Surrogate-model predictions for possibly hypothetical materials.

Crystal & Symmetry & Theory & Elastic modulus [GPa] \\
\hline
silver zirconium telluride (Ag$_4$ZrTe$_4$) & I-42m & ML-r2SCAN+rVV10 & 37.2 \\
Sr$_{12}$Mg$_3$Ge$_2$Sb$_2$P$_4$ & Pmmn & ML-r²SCAN & 62 \\
Hf$_4$ClN$_2$Bi$_3$ & P-3m1 & ML-r²SCAN & 51 \\
Ba4Ca3Si2 & C2/m & ML-r²SCAN & 23.0 \\
Mg3Pt4 & R-3 & ML-r²SCAN & 142 \\
iron lead antimonide (Fe$_2$Pb$_3$Sb) & Fmm2 & ML-r²SCAN & 63 \\
CuSiO$_4$ & C2/c & ML-r2SCAN+U & 58 \\
Nb$_3$Fe$_3$CuSn$_{12}$Au$_2$ & P3m1 & ML-r²SCAN & 108 \\